Estimates for ideal, clean interfaces

Task: estimate the ML-predicted r2SCAN+rVV10 result for Pm-3m NdCd(111) on P6422 TaSi2(10-11).
Answer: work of separation 2.8 J/m²

Q: What does ML-predicted r2SCAN+rVV10 give for C49 hafnium digermanide (010) covered by hexagonal technetium (0001)?
A: The work of separation is 3.8 J/m².

Q: What does ML-predicted r2SCAN+rVV10 give for rhombohedral iridium trifluoride (10$\bar{1}$4) covered by tetragonal rubidium tetrafluoroaluminate (001)?
A: The work of separation is 0.3 J/m².

Q: What does ML-predicted r2SCAN+rVV10 give for hexagonal Zr$_{5}$Al$_{3}$C (10$\bar{1}$0) covered by hexagonal aluminum diboride (10$\bar{1}$2)?
A: The work of separation is 3.3 J/m².

Task: estimate the ML-predicted r2SCAN+rVV10 result for tetragonal dizirconium silicide (101) covered by hexagonal Ti$_{2}$GaC (0001).
Answer: work of separation 3.5 J/m²

Q: What does ML-predicted r2SCAN+rVV10 give for orthorhombic Li$_{2}$PdO$_{2}$ (001) covered by MoSi2-type OsAl$_{2}$ (101)?
A: The work of separation is 1.8 J/m².

Task: estimate the ML-predicted r2SCAN+rVV10 result for Fm-3m VH2(110) on P63/mmc CaIn2P2(10-10) (remark: this method failed a lab check: work of separation).
Answer: work of separation 0.9 J/m²

Q: What does ML-predicted r2SCAN+rVV10 give for tetragonal Mo$_{3}$B$_{2}$ (201) covered by face-centered cubic lead (110)?
A: The work of separation is 2.1 J/m².

Q: What does ML-predicted r2SCAN+rVV10 give for hexagonal Hf$_{5}$Si$_{3}$ (10$\bar{1}$1) covered by hexagonal dysprosium (0001)?
A: The work of separation is 2.8 J/m².

Task: estimate the ML-predicted r2SCAN+rVV10 result for trigonal tantalum hemicarbide (01$\bar{1}$1) covered by hexagonal magnesium diboride (10$\bar{1}$0).
Answer: work of separation 5.3 J/m²

Q: What does ML-predicted r2SCAN+rVV10 give for orthorhombic yttrium monosilicide (001) covered by cubic niobium-tin (100)?
A: The work of separation is 3 J/m².

Task: estimate the ML-predicted r2SCAN+rVV10 result for tetragonal titanium trialuminide (101) covered by tetragonal MnGa (001).
Answer: work of separation 3.5 J/m²